# Values estimated by a neural network for real and hypothetical materials (not calculations)

[ML-DFT (r2SCAN)] CaMgSc6O8(OH)6·3H2O in P2/c: bulk elastic modulus = 86 GPa